Estimates from a network trained on simulations.

ML-r2SCAN+rVV10 with HSE06 band edges gives Pnma LaYO3(100) on Fm-3m Li2Se(110) a valence band step from Li2Se to LaYO3 of -1.3 eV.
ML-r2SCAN+rVV10 with HSE06 band edges gives a cubic In2O3(110)/cubic Ge(100) heterostructure a valence band step from Ge to In2O3 of -3.0 eV.
ML-r2SCAN+rVV10 with HSE06 band edges predicts that Cmcm Ta3N5(023) on R-3m SmSI(0001) (remark: 4f levels left out) has a valence band step from SmSI to Ta3N5 of 0.9 eV.
ML-r2SCAN+rVV10 with HSE06 band edges predicts that a tetragonal AgInSe2(110)/tetragonal ZnGa2S4(100) heterostructure has a valence band step from ZnGa2S4 to AgInSe2 of 1.5 eV.
ML-r2SCAN+rVV10 with HSE06 band edges predicts that R-3m Sr3P2O8(0001) on C2/c Ta2O5(100) has a valence band step from Ta2O5 to Sr3P2O8 of 1.8 eV.
ML-r2SCAN+rVV10 with HSE06 band edges predicts that a cubic Ca3SnO(110)/cubic NaCl(100) heterostructure has a valence band step from NaCl to Ca3SnO of 6.2 eV.
ML-r2SCAN+rVV10 with HSE06 band edges gives Aea2 Si2CN4(100) on R3m GeTe(11-20), fit 2 a valence band step from GeTe to Si2CN4 of -2.5 eV.
ML-r2SCAN+rVV10 with HSE06 band edges gives a tetragonal ScPO4(110)/hexagonal InGaO3(0001) heterostructure a valence band step from InGaO3 to ScPO4 of -0.4 eV.
ML-r2SCAN+rVV10 with HSE06 band edges gives a tetragonal MnF2(100)/hexagonal MoSe2(0001) heterostructure a valence band step from MoSe2 to MnF2 of -1.9 eV.
ML-r2SCAN+rVV10 with HSE06 band edges gives an orthorhombic SnWO4(110)/monoclinic Ag2SiS3(10-1) heterostructure a valence band step from Ag2SiS3 to SnWO4 of -0.5 eV.
ML-r2SCAN+rVV10 with HSE06 band edges predicts that an orthorhombic LaLuO3(100)/tetragonal AlInP2(100) [zincblende (110)] heterostructure has a valence band step from AlInP2 to LaLuO3 of -2.2 eV.
ML-r2SCAN+rVV10 with HSE06 band edges predicts that a hexagonal GaS(0001)/cubic Cu2O(110) heterostructure has a valence band step from Cu2O to GaS of -1.3 eV.